Q: What does ML-r²SCAN give for SrPdIn<sub>6</sub> [P4/mmm, #123]?
A: The bulk-to-shear modulus ratio is 2.65.

Task: estimate the ML-r²SCAN+rVV10 result for CaMg2Bi16Pd4 [P3m1].
Answer: reflectivity for light of wavelength 450 nm 65.3 %

Task: estimate the ML-r²SCAN+rVV10 result for Li<sub>3</sub>YAlSe<sub>5</sub>O [P-6m2, #187].
Answer: largest gap in the vibrational density of states (VDOS) 129 cm-1

Q: What does ML-r²SCAN give for MnInSn [F-43m, #216]?
A: The cohesive energy per atom is 2.95 eV/atom.

Q: What does ML-r²SCAN give for BaGa3Al4 [P4/mmm]?
A: The visible light transmission (VLT) through a 10 nm film is 13.9 %.

Task: estimate the ML-r²SCAN+rVV10 with HSE06 band edges result for Pna21 LiB3O5(210) on P63mc InN(11-20), fit 2.
Answer: conduction band offset ΔE<sub>c</sub> (positive if lower in the substrate) 4.97 eV

Task: estimate the ML-r²SCAN result for Au<sub>2</sub>BeSiS<sub>4</sub> [I-42m, #121].
Answer: universal elastic anisotropy index 1.22

Task: estimate the ML-r²SCAN+rVV10 result for SrYAgTe<sub>3</sub> [Cmcm, #63].
Answer: cohesive energy E<sub>c</sub> including the spin-orbit interaction 4.10 eV/atom

Task: estimate the ML-r²SCAN result for Ta<sub>3</sub>V<sub>3</sub>MoP<sub>4</sub>Pd [I-42m, #121].
Answer: degree of transport spin polarisation -9 %

Task: estimate the ML-r²SCAN+U result for CaCr3P6Te2O24 [P1].
Answer: E(VB) − E(VB−1) in the spin channel of the valence-band maximum 0.104 eV

Task: estimate the ML-r²SCAN+rVV10 result for Li<sub>8</sub>SnPb<sub>3</sub>O<sub>12</sub> [C2/m, #12].
Answer: density-of-states mass of conduction electrons 0.45 m₀

Task: estimate the ML-r²SCAN result for Rh<sub>2</sub>PdIn [Amm2, #38].
Answer: v<sub>t</sub> 2.36 km s⁻¹